Task: estimate the ML-r2SCAN+rVV10 result for a-AsS (atomic ratio As:S = 46:54) (remark: a learned potential made the glass).
Answer: density 3.25 g cm⁻³